Properties predicted by machine learning

* Ti3Au on Ga2AsSb(110): ML-r2SCAN with HSE06 band edges (remark: this method failed a lab check) Schottky barrier to the conduction band 0.06 eV